Learned estimates of DFT results for materials that may not exist (not calculations)

ML-r2SCAN with HSE06's shift run on amorphous N51Ca27Au12H10 (mass density 1.827 g cm⁻³) (remark: a learned potential made the glass; this method failed a lab check) finished: refractive index at 633 nm = 2.260
ML-r2SCAN with HSE06's shift run on amorphous Si38Al24P22B16 oxide (remark: a learned potential made the glass; this method failed a lab check) finished: refractive index at 633 nm = 1.487
ML-r2SCAN with HSE06's shift run on amorphous TiO2-WO3-Y2O3 (molar ratio 66.3:28.4:5.3) (remark: a learned potential made the glass; this method failed a lab check) finished: refractive index at 633 nm = 2.212
ML-r2SCAN with HSE06's shift run on amorphous Sc0.76Ta0.24O0.7N0.7 (remark: a learned potential made the glass; this method failed a lab check) finished: refractive index at 633 nm = 2.495
ML-r2SCAN with HSE06's shift run on amorphous Al47N31H15C7 (mass density 2.353 g cm⁻³) (remark: a learned potential made the glass; this method failed a lab check) finished: refractive index at 633 nm = 2.158
ML-r2SCAN with HSE06's shift run on amorphous ZnO-La2O3-P2O5 (molar ratio 71:26.5:2.6) (remark: a learned potential made the glass; this method failed a lab check) finished: refractive index at 633 nm = 2.026
ML-r2SCAN with HSE06's shift run on amorphous H34Al30N22O14 (mass density 2.318 g cm⁻³) (remark: a learned potential made the glass; this method failed a lab check) finished: refractive index at 633 nm = 1.865
ML-r2SCAN with HSE06's shift run on amorphous Ta64Zr25Ti9Ge2 oxide (remark: a learned potential made the glass; this method failed a lab check) finished: refractive index at 633 nm = 2.139
ML-r2SCAN with HSE06's shift run on amorphous Si0.64In0.36O0.93N0.59 (remark: a learned potential made the glass; this method failed a lab check) finished: refractive index at 633 nm = 1.945
ML-r2SCAN with HSE06's shift run on amorphous SiO2-doped Nb2O5 (9.5 mol% SiO2) (remark: a learned potential made the glass; this method failed a lab check) finished: refractive index at 633 nm = 2.102
ML-r2SCAN with HSE06's shift run on amorphous Zn43Ge22Ga19Sn16 oxide (remark: a learned potential made the glass; this method failed a lab check) finished: refractive index at 633 nm = 1.934
ML-r2SCAN with HSE06's shift run on amorphous Si41Fe38Al21 oxide (remark: a learned potential made the glass; this method failed a lab check) finished: refractive index at 633 nm = 1.704
ML-r2SCAN with HSE06's shift run on amorphous Ta88Al12 oxide (remark: a learned potential made the glass; this method failed a lab check) finished: refractive index at 633 nm = 2.045
ML-r2SCAN with HSE06's shift run on amorphous SiO2-MgO-Lu2O3-B2O3 (molar ratio 68.4:24.6:4.8:2.1) (remark: a learned potential made the glass; this method failed a lab check) finished: refractive index at 633 nm = 1.571
ML-r2SCAN with HSE06's shift run on amorphous Si0.84W0.16O1.1N0.7 (remark: a learned potential made the glass; this method failed a lab check) finished: refractive index at 633 nm = 1.833
ML-r2SCAN with HSE06's shift run on amorphous MgO-Y2O3-HfO2 (molar ratio 74.2:12.4:13.5) (remark: a learned potential made the glass; this method failed a lab check) finished: refractive index at 633 nm = 1.847
ML-r2SCAN with HSE06's shift run on amorphous La2O3-Nb2O5-TiO2 (molar ratio 50:19.5:30.5) (remark: a learned potential made the glass; this method failed a lab check) finished: refractive index at 633 nm = 2.117
ML-r2SCAN with HSE06's shift run on amorphous B2O3-ZnO-MgO (molar ratio 57.5:26.8:15.7) (remark: a learned potential made the glass; this method failed a lab check) finished: refractive index at 633 nm = 1.574
ML-r2SCAN with HSE06's shift run on amorphous Ga67Sr33 oxide (remark: a learned potential made the glass; this method failed a lab check) finished: refractive index at 633 nm = 1.826
ML-r2SCAN with HSE06's shift run on amorphous SnO2-ZnO-MgO (molar ratio 53:33:14) (remark: a learned potential made the glass; this method failed a lab check) finished: refractive index at 633 nm = 2.025
ML-r2SCAN with HSE06's shift run on amorphous SnO2-ZnO-Ga2O3 (molar ratio 45.5:40.9:13.6) (remark: a learned potential made the glass; this method failed a lab check) finished: refractive index at 633 nm = 2.027
ML-r2SCAN with HSE06's shift run on amorphous Si66Sr26Zn8 oxide (remark: a learned potential made the glass; this method failed a lab check) finished: refractive index at 633 nm = 1.582
ML-r2SCAN with HSE06's shift run on amorphous Si0.53Nb0.3B0.17O1.16N0.6 (remark: a learned potential made the glass; this method failed a lab check) finished: refractive index at 633 nm = 1.930
ML-r2SCAN with HSE06's shift run on amorphous ZrO2-SiO2-Nb2O5 (molar ratio 67.7:24.7:7.5) (remark: a learned potential made the glass; this method failed a lab check) finished: refractive index at 633 nm = 2.044
ML-r2SCAN with HSE06's shift run on amorphous MgO-SiO2-GeO2 (molar ratio 46:40:14) (remark: a learned potential made the glass; this method failed a lab check) finished: refractive index at 633 nm = 1.620
ML-r2SCAN with HSE06's shift run on amorphous Al0.7Hf0.3O1.53N0.08 (remark: a learned potential made the glass; this method failed a lab check) finished: refractive index at 633 nm = 1.855
ML-r2SCAN with HSE06's shift run on amorphous Na2O-doped SiO2 (7 mol% Na2O) (remark: a learned potential made the glass; this method failed a lab check) finished: refractive index at 633 nm = 1.473
ML-r2SCAN with HSE06's shift run on amorphous CaO-SiO2-Ga2O3-GeO2 (molar ratio 48:24.6:11.7:15.6) (remark: a learned potential made the glass; this method failed a lab check) finished: refractive index at 633 nm = 1.722
ML-r2SCAN with HSE06's shift run on amorphous Al2O3-Nb2O5-SiO2 (molar ratio 37.7:26.2:36.1) (remark: a learned potential made the glass; this method failed a lab check) finished: refractive index at 633 nm = 1.803
ML-r2SCAN with HSE06's shift run on amorphous Si33H39N28 at 2.455 g/cm³ (remark: a learned potential made the glass; this method failed a lab check) finished: refractive index at 633 nm = 2.172
ML-r2SCAN with HSE06's shift run on amorphous Sn37In33Na19Zn11 oxide (remark: a learned potential made the glass; this method failed a lab check) finished: refractive index at 633 nm = 2.028
ML-r2SCAN with HSE06's shift run on amorphous Bi61Pb31Zr8 oxide (remark: a learned potential made the glass; this method failed a lab check) finished: refractive index at 633 nm = 2.334